Estimates, from a fitted model

For each compound: ML-estimated lattice constant a [nm]; ML-estimated mean atomic volume [Å³]; ML-estimated total thermal conductivity [W/m·K]; ML-estimated formation enthalpy [eV/at.]
cubic YbSiGa4 (F-43m) = 0.63 19.19 17.6 -0.35
tetragonal SrYFeMgO5 (P4mm) = 0.385 12.36 4.23 -2.97
tetragonal Sc2FeB2Os5 (P4/mbm) = 0.97 13.10 13.0 -0.44
tetragonal Dy7Fe4Ge12In (P4/m) = 1.00 18.92 1.72 -0.63
cubic V8Fe3HgO16 (Fd-3m) = 0.90 10.92 3.78 -2.25
tetragonal Y2Ti2Te2O5 (I4/mmm) = 0.385 17.16 2.41 -2.92
cubic Cs0.92Rb0.08Br (Pm-3m) = 0.474 40.1 0.72 -2.10
P-43m Ag3NbO3.95Se0.05 = 0.67 14.65 0.98 -1.33
P4/mmm Hg0.8Cd0.2Pt = 0.305 16.90 89 -0.18
hexagonal Cs2Mn3SnO9 (P63/m) = 0.75 15.33 2.10 -1.97
cubic Ba0.42Ni4Sb8.27Sn3.73 (Im-3) = 0.93 23.1 16.6 -0.27
hexagonal Ce2.88Pr0.12Mg0.5SiS7 (P63) = 1.09 22.9 1.03 -2.02
hexagonal RbNa2Sn12B3O30 (P6/mcc) = 1.08 12.70 2.73 -2.07
P-62m NdAgIn = 0.78 24.3 11.1 -0.49
hexagonal TbBPt2 (P6222) = 0.618 15.99 4.83 -0.95
P4/nmm PrPdBi2 = 0.456 25.9 9.5 -0.80
tetragonal Hf2OS6Sr2Zn (P-421m) = 0.93 21.4 1.07 -2.11
trigonal RbMo3Br3Cl4 (P31c) = 1.06 28.5 0.85 -1.16
hexagonal NbBa5Al2Fe2S13F (P63/mmc) = 0.94 24.0 0.92 -1.83
P6/mmm Mn2.74Fe0.5Si0.26P0.5 = 0.618 11.93 4.84 -0.28
cubic DyBe2Pb (Fm-3m) = 0.483 17.66 20.2 -0.28
tetragonal Ga2ITe3Zn (I-4) = 0.77 31.7 1.60 -0.55
trigonal KRuMo2O8 (P-3m1) = 0.567 16.30 2.54 -1.85
tetragonal TbCdAsO (P4/nmm) = 0.407 18.97 2.50 -1.93